Neural-network predictions for known or invented materials:

- Zr$_4$NbGe$_3$ [I4/mcm, tetragonal]: ML-DFT (PBEsol) bulk modulus K 142 GPa
- O in Mo at 750 K: ML-DFT (r2SCAN) ΔG$_{seg}$ at grain boundaries -2.7 eV
- Rh$_5$IrCu$_3$Mg$_3$ [P-62m, hexagonal]: ML-DFT (r2SCAN) bulk modulus K 169 GPa
- Si$_{0.28125}$Ge$_{0.6875}$Sn$_{0.03125}$/Si interface, (001) orientation, at the in-plane lattice constant of Si$_{0.25}$Ge$_{0.75}$: ML-HSE06+SOC (remark: this method failed a lab check) conduction band discontinuity ΔE$_c$ (positive if higher in Si) -0.7 eV